Crystal & Symmetry & System & Functional & Remark & Result \\
\hline
Y5Cu2Hf & I4/mmm & - & ML-DFT (r2SCAN) & - & formation energy 0.00 eV per atom \\
tetragonal CuAlS2 (copper aluminum disulfide) & P-42m & (1 1 0)-oriented surface & ML-r2SCAN+rVV10 & - & surface formation energy 0.74 J m⁻² \\
In0.1875Al0.625Ga0.1875P/InxGa1−xAs (x = 0.4375) heterojunction, (001) orientation, at the in-plane lattice constant of InP & - & - & ML-HSE06+SOC & this method failed a lab check & band offset CBM(In0.4375Ga0.5625As) − CBM(In0.1875Al0.625Ga0.1875P) -0.43 eV \\
hexagonal YMn3B2 & P6/mmm & - & ML-DFT (r2SCAN) & - & formation energy -0.28 eV per atom \\
ZnS & F-43m & Mn on Zn's site & ML-DD-RSH-CAM & further charges may be stable & (+/0) CTL above the VBM 0.33 eV \\
KxAg1−xTaO3 (x = 0.5)/BaSnO3 heterojunction, (001) orientation, at the in-plane lattice constant of PbHfO3 & - & - & an ML model of a dielectric-dependent hybrid+SOC & this method failed a lab check & band offset CBM(BaSnO3) − CBM(K0.5Ag0.5TaO3) -0.92 eV \\
NaTiCu3Se2S2 & R-3 & - & ML-hybrid DFT (HSE06) & - & formation energy -0.87 eV per atom \\
monoclinic Zr2Ti2NiS8 & Cm & - & ML-DFT (r2SCAN) & - & formation energy -1.54 eV per atom \\